aluminum (P63/mmc), isolated In impurity by ML-DFT-r2SCAN -> solution energy relative to the elemental solute 0.86 eV
AlFe3IBr8F3 (P63/m) by ML-r2SCAN+D4 -> shear modulus 7.8 GPa
Hf3Si2/AlGaN2(000-1) interface by ML-r2SCAN with HSE06 band edges (remark: this method failed a lab check) -> n-type Schottky barrier 1.66 eV
CoSn2/Si(111) interface, with segregated Se by ML-DFT-r2SCAN -> interface energy per unit area 0.36 J/m^2
Zn0.4375Mg0.5625S0.875Se0.125/Si0.53125Ge0.46875 on Si(001) by ML-HSE06 + SOC (remark: this method failed a lab check) -> conduction band step from Zn0.4375Mg0.5625S0.875Se0.125 to Si0.53125Ge0.46875 -0.25 eV
interface of MgS with InxAl1−xSb (x = 0.125), (001) orientation, at the in-plane lattice constant of ZnS0.125Se0.875 by ML-HSE06 + SOC (remark: this method failed a lab check) -> valence band step from In0.125Al0.875Sb to MgS -2.49 eV
Fm-3m HoTe(100) on P42/mnm TiO2(100) by ML-r2SCAN+rVV10 with HSE06 band edges (remark: this method failed a lab check; 4f levels left out) -> n-type Schottky barrier 0.44 eV
Ca3GeSe2S2 (Cc), Li incorporated on the Ca sublattice (LiCa) by ML-r2SCAN+rVV10 with HSE06 band edges (remark: further charges may be stable) -> (-/0) defect level above the top of the valence band 0.17 eV
amorphous Si12Se88 by ML-r2SCAN+D3 (remark: a learned potential made the glass) -> estimated bandgap without tail states 1.77 eV
a-S0.5Ge0.25Si0.13Sb0.12 by ML-r2SCAN+D3 (remark: a learned potential made the glass) -> estimated bandgap without tail states 1.72 eV
I4/mmm Sr2ZnN2(001) on R-3m RbLuO2(0001) by ML-r2SCAN+rVV10 with HSE06 band edges -> valence band step from RbLuO2 to Sr2ZnN2 -0.24 eV
amorphous Al61Si28U11 oxide by ML-DFT-r2SCAN (remark: a learned potential made the glass) -> energy of formation -2.98 eV atom⁻¹
BeCu/InGaP2(001) interface by ML-r2SCAN with HSE06 band edges (remark: this method failed a lab check) -> n-type Schottky barrier 0.82 eV
InAs0.75P0.25/Hg0.5625Cd0.4375Se0.9375Te0.0625 on In0.375Ga0.625As(001) by ML-HSE06 + SOC (remark: this method failed a lab check) -> conduction band step from InAs0.75P0.25 to Hg0.5625Cd0.4375Se0.9375Te0.0625 -0.51 eV
face-centered cubic magnesium, isolated Co impurity by ML-DFT-r2SCAN -> solution energy relative to the elemental solute 0.80 eV
C12H11BrO2 (P21), (110) surface, from the bulk band edges by ML-DFT-HSE06 -> valence band maximum below the vacuum level 6.15 eV
BiMoP2H28C34O2 (P-1) by ML-r2SCAN+rVV10 -> CBM effective mass 7.4 m_0
Ag2HgGeSe4 (Pmn21), (0 0 1) face, from the bulk band edges by ML-DFT-r2SCAN -> valence band maximum below the vacuum level 5.23 eV
niobium platinum silicide NbPt3Si (P-4m2) by ML-DFT-r2SCAN -> bulk modulus B 238 GPa
Sr4LaGaSn2O11 (Pbcm), (1 0 0) face by ML-DFT-r2SCAN -> valence band maximum below the vacuum level 5.60 eV
intermetallic FePdTiIr (I-4m2) by ML-DFT-r2SCAN -> bare plasma frequency ω_pl 4.52 eV
a-S0.41Se0.31As0.28 by ML-r2SCAN with HSE06's shift (remark: a learned potential made the glass; this method failed a lab check) -> estimated E_g (Tauc) 1.83 eV
cesium indium antimonide CsInSb4 (Pnma), antimony–indium anti-site defect pair, charge: 0 by ML-DFT-r2SCAN -> E_f (close antisite pair) 1.08 eV
Ti6VSb2 (P-62m) by ML-DFT-r2SCAN -> shear modulus 51 GPa